These calculated values have been blurred a little, so none is exact

Q: What does approximate HSE06 give for N substituting for O with one H atom in an interstitial position as its nearest neighbour in monoclinic HfO2?
A: The binding energy (positive if they attract) (between neutral defects) is 4.6 eV.

Task: estimate the approximate r2SCAN result for Cl interstitial carrying total charge -1 in SiC [F-43m] (3C) (remark: At the lowest form or the saddle a carrier is only weakly bound, and spreads over much of the supercell).
Answer: hopping barrier for long-range diffusion (in all three dimensions) 1.21 eV

Task: estimate the approximate HSE06 result for the Ge_Si substitutional defect and an extra Ni atom between lattice sites on neighbouring sites in diamond cubic Si [Fd-3m] (remark: Ge_Si–Ni_i(0) is lower with its parts further apart).
Answer: binding energy associated with Ge_Si(0) + Ni_i(0) → Ge_Si–Ni_i(0) -0.26 eV

Task: estimate the approximate HSE06 result for a Sc atom occupying a Ga site next to a Ga_i interstitial in wurtzite GaN (remark: the host may rearrange around Sc_Ga–Ga_i(-1)).
Answer: binding energy (positive if they attract) (Sc_Ga(0) + Ga_i(+1) + 2 e⁻ → Sc_Ga–Ga_i(-1)) 0.84 eV

Task: estimate the approximate HSE06 result for F replacing an O atom next to Ta at a Hf site in HfZrO4 [Pc] (an ordered alloy) (remark: F_O–Ta_Hf(-6) may not be converged; some electrons of F_O–Ta_Hf(-6) may be the host's own; Ta_Hf(-5) may not be converged).
Answer: fixed-charge binding energy for F_O(-1) + Ta_Hf(-5) → F_O–Ta_Hf(-6) 0.63 eV

Q: What does approximate HSE06 give for substitutional In on the Zn sublattice paired with S in place of one O atom in wurtzite ZnO [P63mc]?
A: The binding energy in the neutral charge state is -0.35 eV.

Q: What does approximate HSE06 give for Al at a Ti site paired with a vacancy on the Sr site in tetragonal SrTiO3 (remark: sensitive to the host's soft mode; the perfect host can distort, which the reference lacks)?
A: The Fermi-level-dependent binding energy at mid-gap is -0.32 eV.

Q: What does approximate HSE06 give for a nearest-neighbor pair of W replacing an In atom and substitutional Al on the In sublattice in bixbyite In2O3 [Ia-3]?
A: The binding energy (positive if they attract) (between neutral defects) is -0.05 eV.

Q: What does approximate r2SCAN give for interstitial Sb atoms in the -1 charge state in BN (hexagonal) (remark: The lowest form's or the saddle's largest moves, in the smaller cell and then in HSE06, add up to over 0.8 Å, so HSE06's value is less sure)?
A: The hopping barrier for long-range diffusion (within the (0 0 1) plane) is 0.01 eV.

Q: What does approximate r2SCAN give for F_i(-1) in InGaZnO4 (ordered crystalline)?
A: The diffusion barrier (along [0 1 0]) is 1.21 eV.

Q: What does approximate HSE06 give for substitutional N on the Se site in the first coordination shell of the N_Se substitutional defect in 2H-WSe2 [P63/mmc]?
A: The binding energy (positive if they attract) (Fermi level at the valence band's top) is 0.15 eV.

Q: What does approximate HSE06 give for the 1NN complex of substitutional Ca on the Al site with Hf at a site normally held by Al in α-Al2O3?
A: The fixed-charge binding energy for Ca_Al(-1) + Hf_Al(-1) → Ca_Al–Hf_Al(-2) is -0.05 eV.